ML-r2SCAN gives orthorhombic Ag3Ga [Pmmn] a modulus of rigidity of 25.6 GPa. ML-r2SCAN gives tetragonal Mg2AuBi [P4/mmm] a modulus of rigidity of 11.1 GPa. ML-r2SCAN predicts that hexagonal HoRh3As2 [P6/mmm] has a modulus of rigidity of 72 GPa. ML-r2SCAN predicts that tetragonal CrSnNbO6 [P4_2nm] has a modulus of rigidity of 104 GPa.